Output of a DFT surrogate for real and hypothetical materials (not first-principles results).

Calculations on Rb15Ba7CuPb7Br42Cl3 (C2, monoclinic) with ML-r²SCAN+U+rVV10 shifted to the HSE06 gap yield a reciprocal dispersive power of 14.6.
With ML-r²SCAN shifted to the HSE06 gap, we obtain for RbKAgH3 (I222) a reciprocal dispersive power of 13.3.
With ML-r²SCAN shifted to the HSE06 gap with spin–orbit coupling, we obtain for Sr2CdF6 (C2/m) a reciprocal dispersive power of 81.
With ML-r²SCAN shifted to the HSE06 gap, we obtain for NaPrV4O12 (P21/c) a reciprocal dispersive power of 21.5.
Calculations on Sr3Se2S (Immm, orthorhombic) with ML-r²SCAN+rVV10 shifted to the HSE06 gap yield a reciprocal dispersive power of 15.6.
Calculations on Sr8Te3H8S (Pca2_1, orthorhombic) with ML-r²SCAN shifted to the HSE06 gap yield a reciprocal dispersive power of 12.2.
Calculations on Al8Co8S3O21 (P-1, triclinic) with ML-r²SCAN+U shifted to the HSE06 gap yield a reciprocal dispersive power of 21.6.
With ML-r²SCAN+U shifted to the HSE06 gap, we obtain for GaVF5 (C2/c, monoclinic) a reciprocal dispersive power of 54.9.
Calculations on RhF4 (C2/m, monoclinic) with ML-r²SCAN shifted to the HSE06 gap yield a reciprocal dispersive power of 7.7.
Calculations on InSbO4 (Cmcm, orthorhombic) with ML-r²SCAN shifted to the HSE06 gap yield a reciprocal dispersive power of 26.4.
Calculations on Na10H12Br2O4 (P2_1/c, monoclinic) with ML-r²SCAN+rVV10 shifted to the HSE06 gap yield a reciprocal dispersive power of 38.0.
Calculations on MnH2Br4 (R3m, rhombohedral) with ML-r²SCAN+U+rVV10 shifted to the HSE06 gap yield a reciprocal dispersive power of 29.0.